ML estimates for known or invented materials (not first-principles results).

HfTiNbMo6 (P1) was studied in ML-r2SCAN, where its imaginary part of the dielectric function at 633 nm equals 29.7.